- Ag2AlBO4 in Pmna, #53: ML-HSE06 formation energy -1.74 eV/atom
- AlP in F-43m, Co on Al's site: ML-r2SCAN with HSE06 band edges (remark: further charges may be stable) ε(+/0) − Ev 0.41 eV
- MgSiAsP in Cc, #9, C_P center, in the growth environment that most promotes this defect: ML-r2SCAN with HSE06 band edges (remark: further charges may be stable) defect formation energy E^f for a mid-gap Fermi level 2.14 eV
- a-Si0.7Al0.3O1.85 on InAs: ML-r2SCAN with hybrid band edges (remark: a learned potential made the glass; this method failed a lab check) conduction-band edge of Si0.7Al0.3O1.85 above that of InAs 4.96 eV
- CdMgS2(11-20) slab in R3m, #160: ML-r2SCAN+rVV10 E_vac − E_VBM 6.44 eV
- MgAl6TiO12 in R3c, #161: ML-r²SCAN formation energy -3.29 eV/atom
- a-Nb2O5–BaO–SiO2 (46 mol% Nb2O5, 30.7 mol% BaO, 23.4 mol% SiO2): ML-r2SCAN with HSE06's shift (remark: a learned potential made the glass; this method failed a lab check) predicted E_Tauc 4.40 eV
- C2/c Bi2Se3O10 (11-1) grown on Pnma MgB4 (100): ML-r2SCAN+rVV10 (remark: this method failed a lab check) work of separation W_sep 1.21 J m-2
- Mn4H17P9O23 in P1, (10-2) surface: ML-r2SCAN+U surface energy γ 0.18 J m-2
- Ta2AlC on α-Ga2O3(0001): ML-r²SCAN interfacial energy -2.29 J m-2
- Ag(Tl) alloy at 400 K: ML-r²SCAN GB segregation free energy -0.28 eV
- Fm-3m Au (110) on R-3m YOF (0001): ML-r2SCAN+rVV10 with HSE06 band edges (remark: this method failed a lab check) electron Schottky barrier 3.72 eV
- P4/mmm FePt (001) grown on P63mc GaN (0001)A: ML-r2SCAN+rVV10 (remark: this method failed a lab check) work of separation W_sep 3.89 J m-2
- Cmcm CaAg(010) on Pnma YScO3(001): ML-r2SCAN+rVV10 with HSE06 band edges (remark: this method failed a lab check) electron Schottky barrier 2.20 eV
- a-Ge0.92Al0.08O1.47N0.32: ML-r2SCAN+rVV10 (remark: a learned potential made the glass) ΔE_form -1.52 eV/atom
- amorphous Si15Ge9Se76: an ML model of a learned potential mass density 3.53 g/cm³
- Ni6Sn2C in P-3m1, #164: ML-r²SCAN predicted bandgap 0.00 eV
- Sc6MnFe2 in P-62m, #189: ML-r²SCAN shear modulus 28.6 GPa
- AlGa/a-Al2O3 interface: ML-r²SCAN (remark: a learned potential made the glass) work of separation with slabs frozen at the interface geometry 1.38 J m-2
- largely disordered HfSr on amorphous ZrO2: ML-r²SCAN (remark: a learned potential made the glass) work of separation with slabs frozen at the interface geometry 4.09 J m-2
- a-SiO2–Y2O3 (93.6 mol% SiO2, 6.4 mol% Y2O3): ML-HSE06 (remark: a learned potential made the glass) predicted energy gap including band tails 6.11 eV
- TiAlZn5Cu6Ni in C2/m, #12: ML-r²SCAN bulk elastic modulus 141 GPa
- Li2NiGeSe4 in P-4m2, #115, absolute temperature 300 K: ML-r²SCAN kL (no isotope scattering) 7.9 W/m·K
- BiCs2SbTe4 in P2/m, #10: ML-r2SCAN+rVV10 (remark: without LO-TO splitting) highest phonon wavenumber at q = 0 (without LO–TO splitting) 144 cm^-1